These calculated values have been blurred a little, so none is exact

Calculations on a single Cl atom replacing C next to the Al_Si substitutional defect in 4H-SiC with approximate HSE06 yield a binding energy (positive if they attract) (Al_Si(-1) + Cl_C(0) → Al_Si–Cl_C(-1)) of 0.86 eV.

Calculations on the Ti-on-Hf substitution as a nearest neighbour of a single N atom replacing O in monoclinic HfO2 with approximate HSE06 (remark: the host may rearrange around N_O(+3)) yield a stabilization energy of the pair in N_O(+3) + Ti_Hf(0) → N_O–Ti_Hf(+3) of 1.2 eV.